Estimated by a model fitted to DFT

## Hf2Te(100) deposited on AcH2(111)
ML-r2SCAN+rVV10 results
W_sep: 1.32 J m-2

## ScPt3(100) deposited on cubic ZnS(110)
ML-r2SCAN+rVV10 results
remark: this method failed a lab check: work of separation
W_sep: 1.69 J m-2

## Ni2B(110) deposited on ThP(100)
ML-r2SCAN+rVV10 results
W_sep: 3.11 J m-2

## GaP(100) deposited on Sr3Ti2O7(001)
ML-r2SCAN+rVV10 results
W_sep: 1.19 J m-2

## Fm-3m NbN(100) on R-3m BaGeF6(11-20)
ML-r2SCAN+rVV10 results
remark: this method failed a lab check: work of separation
W_sep: 1.06 J m-2

## NiAl(110) deposited on BiSe2(100)
ML-r2SCAN+rVV10 results
remark: this method failed a lab check: work of separation
W_sep: 1.55 J m-2

## Fm-3m NbN(100) on I4/mmm NbPd3(001)
ML-r2SCAN+rVV10 results
W_sep: 2.97 J m-2

## ZnPtF6(01-12) deposited on trigonal GeO2(10-10)
ML-r2SCAN+rVV10 results
W_sep: 1.94 J m-2

## Ti3Al(0001) deposited on WC(11-20)
ML-r2SCAN+rVV10 results
W_sep: 5.79 J m-2

## Fd-3m NdPt2(111) on I4/mcm Pt3Ge(101)
ML-r2SCAN+rVV10 results
W_sep: 3.96 J m-2

## HfTe2(0001) deposited on Ti2N(110)
ML-r2SCAN+rVV10 results
W_sep: 1.86 J m-2

## FeNi(101) deposited on Cu3Al(021)
ML-r2SCAN+rVV10 results
W_sep: 3.66 J m-2